Predictions of a model fitted to DFT for possibly hypothetical materials (not simulated directly).

[ML-r2SCAN+U] PdVO3 in R-3, neutral palladium vacancy (Vac_Pd), Pd-rich: formation enthalpy = 0.5 eV
[ML-DFT (r2SCAN)] ordered RuAl0.25Ga0.75 in R3, neutral gallium vacancy (V_Ga), Ga-rich: formation enthalpy = 2.7 eV